Formula	Method	Remark	n-type Schottky barrier [eV]
ScAl3 contact on 6H-SiC (0001)	ML-r²SCAN with HSE06 band edges	this method failed a lab check	0.81